{"compound": "NbPd₁₂Mg₃", "space_group": "P4/mmm", "method": "ML-DFT-r2SCAN", "optical reflectivity R at 650 nm [%]": 63.4}
{"compound": "Ti3ZrIn2C2", "space_group": "P3m1", "method": "ML-DFT-r2SCAN", "optical reflectivity R at 650 nm [%]": 50.5}
{"compound": "GeAuTe4", "space_group": "C2/m", "method": "ML-r2SCAN+rVV10", "optical reflectivity R at 650 nm [%]": 84.6}
{"compound": "Sr₁₂Fe₂NiAu₇N₂", "space_group": "P1", "method": "ML-DFT-r2SCAN", "optical reflectivity R at 650 nm [%]": 46.0}
{"compound": "Zn₃O₂F₇", "space_group": "P4/mmm", "method": "ML-r2SCAN+rVV10", "optical reflectivity R at 650 nm [%]": 11.4}
{"compound": "Sr₄Ga₃Ge", "space_group": "Pmm2", "method": "ML-DFT-r2SCAN", "optical reflectivity R at 650 nm [%]": 42.9}
{"compound": "Zr2IrGa", "space_group": "P4/mmm", "method": "ML-DFT-r2SCAN", "optical reflectivity R at 650 nm [%]": 58.5}
{"compound": "Sr₆Y₂₀Ir₅Pd₉", "space_group": "Immm", "method": "ML-DFT-r2SCAN", "optical reflectivity R at 650 nm [%]": 52.8}
{"compound": "Pd₇In₂Au₃", "space_group": "Fmmm", "method": "ML-DFT-r2SCAN", "optical reflectivity R at 650 nm [%]": 63.1}
{"compound": "La3Y3In8Rh4", "space_group": "P-6", "method": "ML-DFT-r2SCAN", "optical reflectivity R at 650 nm [%]": 54.2}
{"compound": "Sr₂GeZn₂", "space_group": "C2/m", "method": "ML-DFT-r2SCAN", "optical reflectivity R at 650 nm [%]": 48.4}
{"compound": "Ga₃NiCu₂Al₃", "space_group": "P6̄2m", "method": "ML-DFT-r2SCAN", "optical reflectivity R at 650 nm [%]": 68.5}